Estimates from a network trained on simulations for known or invented materials (not first-principles results).

CoAgSe2 in R-3m, interchange of one Co atom and one Se atom, charge: 0 by ML-r2SCAN -> swap energy ΔE_swap for two nearby atoms 4.48 eV
W2Se3S in P-6m2, W and S on each other's sites, charge: 0 by ML-r2SCAN+rVV10 -> swap energy ΔE_swap for two nearby atoms 8.27 eV
WC-type ZrTe, interchange of one Te atom and one Zr atom, charge: 0 by ML-r2SCAN -> swap energy ΔE_swap for two nearby atoms 5.77 eV
Sc2Zn2O5 in R3m, interchange of one Sc atom and one Zn atom, charge: 0 by ML-r2SCAN -> swap energy ΔE_swap for two nearby atoms -0.43 eV
ZnKH2F in Pnma, interchange of one F atom and one K atom, charge: 0 by ML-r2SCAN -> swap energy ΔE_swap for two nearby atoms 3.32 eV
PdTi2Si4 in Cmcm, interchange of one Pd atom and one Si atom, charge: 0 by ML-r2SCAN -> swap energy ΔE_swap for two nearby atoms 0.88 eV
Al4Mn in Cm, interchange of one Al atom and one Mn atom, charge: 0 by ML-r2SCAN -> swap energy ΔE_swap for two nearby atoms 0.96 eV
Hf27P16 in Immm, interchange of one P atom and one Hf atom, charge: 0 by ML-r2SCAN -> swap energy ΔE_swap for two nearby atoms 3.74 eV